Properties predicted by machine learning for known or invented materials (not calculations):

According to ML-r2SCAN+rVV10 with HSE06 band edges, Zr replacing Mg in barium magnesium phosphide BaMg2P2 (#164) (in the growth that favours it most) (remark: further charges may be stable) has a formation energy with Fermi level in mid gap of 0.50 eV.

According to ML-r2SCAN+U, the rubidium sodium manganese fluoride Rb2NaMnF7 (#160) has an energy of formation of -2.93 eV/atom.